| Compound | Symmetry | System | Method | Remark | Result |
|---|---|---|---|---|---|
| LiY<sub>3</sub>Ge(100) surface | I4mm, no. 107 | - | ML-r2SCAN | - | work function 3.11 eV |
| PbMgF<sub>4</sub> | P4/mmm, no. 123 | - | ML-r2SCAN | - | hole mass 1.91 m_e |
| TiAl<sub>3</sub>(001) (I4/mmm) contact on BaAl<sub>2</sub>O<sub>4</sub>(0001) (P6<sub>3</sub>22) | - | - | ML-r²SCAN+rVV10 with HSE06 band edges | this method failed a lab check | electron barrier 1.15 eV |
| film of Sr<sub>3</sub>P<sub>4</sub>(100) (Fdd2) on Sb<sub>2</sub>Te<sub>2</sub>Se(0001) (R-3m) | - | - | ML-r²SCAN+rVV10 with HSE06 band edges | - | valence offset (film less substrate) -0.25 eV |
| film of MoS<sub>2</sub>(0001) (R3m) on InP(110) (F-43m) | - | - | ML-r²SCAN+rVV10 with HSE06 band edges | - | valence offset (film less substrate) -0.10 eV |
| BaGa<sub>4</sub>O<sub>7</sub> | P312, no. 149 | - | ML-HSE06 with spin-orbit coupling where it matters, over all directions | - | electron effective mass 0.34 electron masses |
| HfGe on a F-terminated diamond(111) substrate | - | - | ML-r2SCAN | - | interface energy -4.46 J/m² |
| NiNb<sub>2</sub>Te<sub>4</sub> | Pm, no. 6 | neutral nickel monovacancy (V<sub>Ni</sub>), Ni-rich | ML-r²SCAN+rVV10 | - | formation energy 0.42 eV |
| P-4m2 Ga2AsP(112) [zincblende (110)] on Pca21 ZrO2(100) | - | - | ML-r²SCAN+rVV10 with HSE06 band edges | - | valence offset (film less substrate) 3.59 eV |
| amorphous Si35Hf31Ca19Al15 oxide | - | - | ML-r²SCAN+rVV10 | a learned potential made the glass | Young's modulus 95 GPa |
| 1L h-BN in contact with TaS<sub>2</sub> | - | - | ML-r²SCAN+rVV10 | - | unrelaxed work of separation 0.28 J/m² |
| Cu37Sb2 | P-3 | (0001) surface | ML-r2SCAN | - | adsorption energy of S by r2SCAN -0.72 eV |
| TaNbAs<sub>2</sub>C | P-1, no. 2 | - | ML-r2SCAN | - | phonon-limited resistivity at 300 K 43.6 μΩ cm |
| Sc<sub>2</sub>Hf<sub>3</sub>Si<sub>4</sub> | P2<sub>1</sub>/c, no. 14 | - | ML-PBEsol | - | predicted band gap 0.00 eV |
| amorphous Al54Hf19Sr14Cu13 oxide | - | - | ML-r²SCAN with HSE06's shift | a learned potential made the glass; this method failed a lab check | predicted Tauc gap 4.66 eV |
| amorphous 74SnO<sub>2</sub>–26ZrO<sub>2</sub> (mol%) | - | - | ML-r2SCAN | a learned potential made the glass | static dielectric constant 16.2 |
| amorphous Bi<sub>19</sub>Ga<sub>44</sub>Se<sub>37</sub> | - | - | an ML model of a learned potential | - | density 5.20 g/cm³ |
| Tl in Pt at 600 K | - | - | ML-r2SCAN | - | free energy of segregation to grain boundaries -0.45 eV |
| Al<sub>10</sub>Si<sub>2</sub>O<sub>19</sub>(021) surface | Cmc2<sub>1</sub>, no. 36 | - | ML-r2SCAN | - | surface energy 1.38 J/m² |
| Fe<sub>6</sub>RhNi(141) surface | Pca2<sub>1</sub>, no. 29 | - | ML-r2SCAN | - | surface energy 2.39 J/m² |
| La<sub>3</sub>BiMo<sub>8</sub>O<sub>20</sub> | Pm, no. 6 | - | ML-r²SCAN+U | - | hole mass 5.2 m_e |
| Os(0001) on a Li<sub>2</sub>CO<sub>3</sub>(001) substrate | - | - | ML-r²SCAN+rVV10 with HSE06 band edges | - | electron barrier 4.59 eV |
| Ba<sub>2</sub>Al<sub>2</sub>Te<sub>5</sub> | C2/c, no. 15 | - | ML-r²SCAN+rVV10 | - | hole mass 0.96 m_e |
| MgInLuO4 | Imma | (013) surface, from the bulk band edges | ML-r²SCAN+U | - | ionization energy 5.90 eV |